Surrogate-model predictions

According to ML-estimated r2SCAN+rVV10, R-3m PdCoO2(01-15) on I4/m Nb4N5(001) has a work of separation W$_{sep}$ of 2.41 J/m^2.
At the ML-estimated r2SCAN+rVV10 level, CdCl$_{2}$(0001) (R$\bar{3}$m) with a Ti$_{4}$O$_{5}$(101) (I4/m) overlayer (remark: this method failed a lab check: work of separation) shows a work of separation W$_{sep}$ of 1.62 J/m^2.
According to ML-estimated r2SCAN+rVV10, Ag(001) on top of Li$_{2}$O(111) (remark: this method failed a lab check: a work of adhesion's change between two substrates) has a work of separation W$_{sep}$ of 0.67 J/m^2.
At the ML-estimated r2SCAN+rVV10 level, Im-3m Na(100) on Pm-3m BaMoO3(111) shows a work of separation W$_{sep}$ of 1.06 J/m^2.
According to ML-estimated r2SCAN+rVV10, Ti(0001) on top of Sn-terminated Ti$_{2}$SnC(0001) (remark: this method has passed no lab check, and failed one on pairs that react) has a work of separation W$_{sep}$ of 3.6 J/m^2.
At the ML-estimated r2SCAN+rVV10 level, LaN(100) (Fm$\bar{3}$m) with a NiAs(10$\bar{1}$1) (P6$_{3}$/mmc) overlayer (remark: this method failed a lab check: work of separation) shows a work of separation W$_{sep}$ of 2.38 J/m^2.
According to ML-estimated r2SCAN+rVV10, Pd$_{3}$Te$_{2}$(021) (Cmcm) with a Gd$_{2}$BiO$_{2}$(001) (I4/mmm) overlayer has a work of separation W$_{sep}$ of 2.44 J/m^2.
At the ML-estimated r2SCAN+rVV10 level, ScNiSb(110) (F$\bar{4}$3m) with a GdAlO$_{3}$(001) (Pnma) overlayer shows a work of separation W$_{sep}$ of 1.18 J/m^2.